Machine-learning estimates (not simulated directly).

We ran ML-PBEsol+U on FeHfF6 in Immm and found that its ionic contribution to the dielectric constant is 4.21.